Estimates, from a fitted model

# ML-estimated bandgap [eV]; ML-estimated shear modulus [GPa]
Na0.3P0.96Sb0.04S2: 2.67, 8.6
KSr$_4$Sb$_3$O: 1.18, 22.2
BaMg5Sb3.6As0.4: 0.79, 22.6
ZrO(SeO$_4$): 4.66, 36.9
monoclinic CaNb$_3$Cl$_8$ (#14): 1.43, 15.3
Cs$_{0.6}$K$_{0.4}$SbS$_2$: 2.24, 8.7
Ba$_4$SO$_3$: 3.49, 29.0
cubic Pb$_2$YbNb$_{0.4}$Sb$_{0.6}$O$_6$ (#225): 2.96, 54